ML-r2SCAN with HSE06 band edges gives the GaAs (001)–ScNi$_{2}$ interface (remark: this method failed a lab check) an n-type SBH of 0.4 eV.
ML-r2SCAN+rVV10 with HSE06 band edges gives C2/c Nb2O5(001) on I-42d CuInSe2(110), fit 2 a band offset VBM(film) − VBM(substrate) of -3.2 eV.
ML-r2SCAN with HSE06 band edges gives C$_{O}$ in BaGe$_{2}$O$_{5}$ in Cmce (defect formation energy minimized over growth conditions) (remark: further charges may be stable) a defect formation energy at mid-gap of 4.3 eV.
ML-DFT-HSE06 predicts that La$_{3}$SbP$_{2}$ in P$\bar{3}$m1 has a predicted bandgap of 0.0 eV.
ML-DFT-HSE06 gives CdTi(VO4)2 in C2/m a predicted bandgap of 3.8 eV.
ML-r2SCAN+rVV10 with HSE06 band edges gives Cmcm SrSn(001) on P21/c NdCuS2(001) (remark: this method failed a lab check; 4f levels left out) an n-type SBH of 0.5 eV.
ML-r2SCAN with HSE06 band edges predicts that the O-terminated diamond (111)–ScB$_{2}$ interface (remark: this method failed a lab check) has an n-type SBH of 3.7 eV.
an ML model of a dielectric-dependent hybrid + spin-orbit coupling predicts that the Na$_{0.5}$Ag$_{0.5}$NbO$_{3}$–YGa$_{0.75}$Lu$_{0.25}$O$_{3}$ heterointerface, coherently strained to (001)-oriented PbSnO$_{3}$ (remark: this method failed a lab check) has a band offset VBM(first layer) − VBM(second layer) of 0.5 eV.
ML-r2SCAN on a learned potential's paths predicts that V$_{Sn}$ migration in K$_{3}$Mn$_{4}$AgSn$_{8}$O$_{24}$ in P4/nmm (ion charge: 2, path: the easiest) has a barrier height for migration of 2.6 eV.
ML-r2SCAN+U gives a (31$\bar{1}$)-oriented Ba$_{3}$CrSn$_{2}$O$_{9}$ surface in C2/m an ionization potential (IP) of 5.3 eV.
ML-r2SCAN+U predicts that ZnGaVMo$_{3}$O$_{14}$ in P2$_{1}$ (remark: without LO-TO splitting) has a highest optical phonon frequency at Γ of 1040 cm⁻¹.
ML-r2SCAN with HSE06 band edges predicts that V$_{Ra}$ in Ra$_{2}$MgGe$_{2}$O$_{7}$ in P$\bar{4}$2$_{1}$m (defect formation energy minimized over growth conditions) (remark: further charges may be stable) has a defect formation energy at mid-gap of 2.5 eV.